Estimates, from a fitted model

RT ML-estimated thermal conductivity of hexagonal K₃NdSi₂O₇ (P6₃/mmc, no. 194): 1.73 W/(m K)
RT ML-estimated E_g of NdDy₃S₆: 1.82 electron volts